A fitted model's guesses.

ML-r2SCAN meta-GGA run on Nb2Cr4C3 (space group Pmma) finished: interband ε_2 at 1 eV = 41.2
ML-r2SCAN meta-GGA run on YPdGa (space group P-62m) finished: interband ε_2 at 1 eV = 29.3
ML-r2SCAN meta-GGA run on CaAg4Y3S8 (space group R-3m) finished: interband ε_2 at 1 eV = 1.73
ML-r2SCAN meta-GGA run on Sr4Mg3Zn9Sn8 (space group I4/mcm) finished: interband ε_2 at 1 eV = 20.9
ML-r2SCAN meta-GGA run on TiPtZnSi2 (space group I-4m2) finished: interband ε_2 at 1 eV = 30.2
ML-r2SCAN meta-GGA run on BiTiSe2 (space group R-3m) finished: interband ε_2 at 1 eV = 19.6
ML-r2SCAN+rVV10 run on Ca14Si2BiN5 (space group Cmcm) finished: interband ε_2 at 1 eV = 3.65
ML-r2SCAN meta-GGA run on Cr5Co4Cu (space group P4/mmm) finished: interband ε_2 at 1 eV = 32.6
ML-r2SCAN meta-GGA run on Ca2YPt (space group Amm2) finished: interband ε_2 at 1 eV = 33.0
ML-r2SCAN meta-GGA run on Zr3Mn8In7Pt7Rh9 (space group P21/m) finished: interband ε_2 at 1 eV = 34.2
ML-r2SCAN meta-GGA run on SrAg2Cd2 (space group Pm-3m) finished: interband ε_2 at 1 eV = 31.0
ML-r2SCAN meta-GGA run on TiNi2W (space group P4/mmm) finished: interband ε_2 at 1 eV = 42.1